Surrogate-model predictions

HfO2 (space group Pca21), Ag_Hf-Lu_Hf complex / estimated HSE06 (remark: shallow levels aren't counted) / -1/-2 level, VBM-referenced 1.24 eV